Surrogate-model predictions

According to estimated r2SCAN+rVV10, cubic NaCl(110) deposited on orthorhombic LaScO3(001) has a work per unit area to separate the interface into two free surfaces of 1.04 J m-2.